Estimated by a model fitted to DFT

formula & space group & case & functional & remark & result \\
\hline
m-ZrO2 & - & complex of Ag on the Zr site and an In_Zr substitution & ML-HSE06 & - & binding energy (positive if they attract) (Ag_Zr(-1) + In_Zr(-1) → Ag_Zr–In_Zr(-2)) 0.21 eV \\
MgO & Fm-3m & C_O-Sr_Mg pair & ML-estimated HSE06 & - & binding energy (positive if they attract) (Fermi level at the conduction band's bottom) 0.28 eV \\
diamond cubic Si & - & Co at a Si site next to an extra, interstitial Mn atom & surrogate HSE06 & shallow levels aren't counted & transition level above valence band (+1/0) 0.68 eV \\
wurtzite AlN & - & complex of a Ca_Al substitution and Fe on the Al site & ML-predicted HSE06 & shallow levels aren't counted & ε(-1/-2) referenced to the valence band edge 3.98 eV \\
diamond & - & H_i defect paired with P at a site normally held by C at nearest-neighbour distance & ML-predicted HSE06 & - & binding energy (positive if they attract) (P_C(+1) + H_i(+1) → P_C–H_i(+2)) -1.22 eV \\
Cu2O & - & Ar interstitial in charge state 0, cuprite & estimated HSE06 & - & kinetic barrier to long-range diffusion 0.26 eV \\
zinc-blende CdTe & - & Be replacing a Cd atom next to a V_Cd vacancy & ML-estimated HSE06 & shallow levels aren't counted & transition level above valence band (0/-2) 0.61 eV \\
bixbyite Sc2O3 & - & F on O's site next to W on Sc's site & surrogate HSE06 & - & energy gain upon F_O(+1) + W_Sc(0) → F_O–W_Sc(+1) 0.19 eV \\
diamond-cubic Ge & Fd-3m & Sn on Ge's site next to Te on Ge's site & ML-HSE06 & - & fixed-charge binding energy for Sn_Ge(0) + Te_Ge(+2) → Sn_Ge–Te_Ge(+2) 0.06 eV \\
zinc-blende GaSb & - & As_Ga substitutional defect with interstitial Sb as its nearest neighbour & surrogate HSE06 & - & binding energy evaluated at the valence band's top 0.07 eV \\
2H-MoS2 & P63/mmc & indium replacing a molybdenum atom next to selenium substituting for sulfur & surrogate HSE06 & - & pair binding energy for a Fermi level at the valence band's top -0.03 eV \\
monoclinic HfO2 & - & Te on O's site next to Y on Hf's site & ML-predicted HSE06 & - & energy lowering upon pairing, Te_O(+4) + Y_Hf(-1) → Te_O–Y_Hf(+3) 1.37 eV \\
2H-WSe2 & P63/mmc & O atom occupying a Se site paired with Ti on the W site & surrogate HSE06 & - & binding energy (positive if they attract) (between neutral defects) 0.4 eV \\
CuAu-I ordered InGaAs2 & P-4m2 & complex of Al in place of one In atom and a Br atom occupying an As site, an ordered alloy & estimated HSE06 & - & association energy for Al_In(0) + Br_As(+2) → Al_In–Br_As(+2) -0.07 eV \\
bulk 2H-WS2 & - & interstitial Li atom next to a single Cr interstitial & ML-HSE06 & shallow levels aren't counted & transition level below conduction band (+2/+1) 0.77 eV \\
zircon-type HfSiO4 & - & substitutional Al on the Si site adjacent to an interstitial F atom & ML-predicted HSE06 & - & binding energy (positive if they attract) (Fermi level at mid-gap) -0.19 eV \\
TiO2 & P42/mnm & migration of interstitial F, rutile, charge -1 & ML-predicted r2SCAN & - & migration barrier 0.36 eV \\
Si2N2O & Cmc21 & +2 state of Sn in interstitial configuration, orthorhombic & surrogate r2SCAN & - & migration barrier 0.96 eV \\
zircon, ZrSiO4 & - & P on the Zr site beside In on the Si site & surrogate HSE06 & - & neutral-state association energy 5.3 eV \\
beta-Ga2O3 & C2/m & substitutional Y on the Ga site immediately neighbouring one Co atom in an interstitial position & surrogate HSE06 & - & binding energy associated with Y_Ga(0) + Co_i(+1) → Y_Ga–Co_i(+1) 0.05 eV \\
4H-SiC & P63mc & F on C's site next to vanadium (V, which isn't a vacancy) on C's site & ML-DFT-HSE06 & - & binding energy (F$_\text{C}^{•••}$ + vanadium$_\text{C}^{•}$ -> (F$_\text{C}$-vanadium$_\text{C}$)$^{••••}$, positive if bound) -0.57 eV \\
hexagonal GeO2 & - & In on Ge's site next to Ta on Ge's site & estimated HSE06 & shallow levels aren't counted & (+1/0) level measured from the valence band maximum 0.7 eV \\
alpha-Al2O3 & - & Li on Al's site next to Na on Al's site & ML-predicted HSE06 & shallow levels aren't counted & transition level above valence band (+1/0) 0.71 eV \\
rutile SnO2 & - & complex of In on the Sn sublattice and Te at a site normally held by O at nearest-neighbour separation & ML-predicted HSE06 & - & neutral binding energy 1.46 eV \\
Ir & Fm-3m & vacancy-assisted Ag on Ir sites (with V_Ir), fcc & surrogate r2SCAN & - & activation energy for migration 2.48 eV \\
α-SnO & P4/nmm & In occupying one Sn site next to a single In atom replacing Sn & ML-predicted HSE06 & - & neutral complex dissociation energy 0.05 eV \\
CaF2 & Fm-3m & Cr atom at an interstitial site paired with a Mn atom at an interstitial site & ML-HSE06 & - & binding energy (positive if they attract) (Cr_i(-1) + Mn_i(-1) → Cr_i–Mn_i(-2)) 0.06 eV \\
wurtzite GaN & - & single Sn atom replacing Ga immediately neighbouring the Be_i defect & ML-HSE06 & - & complex binding energy with E_F at mid-gap -1.06 eV \\
cubic Y2O3 & - & Ag_Y-Ti_Y pair & surrogate HSE06 & shallow levels aren't counted & 0/-1 thermodynamic level below the CBM 4.02 eV \\
ZB GaAs & - & Ga on As's site next to Hf on Ga's site & surrogate HSE06 & - & neutral complex dissociation energy 1.53 eV \\
GaP & F-43m & Ta_int with charge +2, zinc-blende & surrogate r2SCAN & - & migration energy 1.82 eV \\
bixbyite In2O3 & Ia-3 & arsenic on the oxygen site paired with a missing oxygen atom & estimated HSE06 & - & binding energy (positive if they attract) (As_O(-1) + v_O(+2) → As_O–v_O(+1)) 1.56 eV \\